Estimates from a network trained on simulations for known or invented materials (not simulated directly)

Ba6Cr3Hg3Rh5O27 [P1, #1]; ML-r2SCAN; m_e* (DOS): 9 m0
GePH4Cl3 [Fmmm, #69]; ML-r2SCAN+rVV10; m_e* (DOS): 0.9 m0
ordered FrCeTe1.2Se0.8 [C2221, #20]; ML-r2SCAN+rVV10; m_e* (DOS): 7 m0
CaIrO4 [Cmmm, #65]; ML-HSE06; m_e* (DOS): 2.1 m0
BaCrF5 [P21/c, #14]; ML-r2SCAN+U; m_e* (DOS): 9 m0
TiCr6NiAg2O21 [P-1, #2]; ML-r2SCAN+U; m_e* (DOS): 7 m0
Ag2UMo2O10 [Pnma, #62]; ML-r2SCAN; m_e* (DOS): 21 m0
NaMgScF6 [P-31c, #163]; ML-r2SCAN; m_e* (DOS): 30 m0
Zn2MnSnAsSe3 [Cm, #8]; ML-HSE06 with spin–orbit coupling; m_e* (DOS): 0.5 m0
La3Al2Cr5F30 [P-1, #2]; ML-r2SCAN+U; m_e* (DOS): 9 m0
Cs2NaTaSe4 [Fddd]; ML-r2SCAN+rVV10; m_e* (DOS): 2.0 m0
PtAuTaO6 [P-31c]; ML-r2SCAN; m_e* (DOS): 4 m0